## Na2P2S6 in Pc, #7, T = 300 K
ML-r²SCAN+rVV10 results
τ_median of heat-conducting phonons: 3.50 ps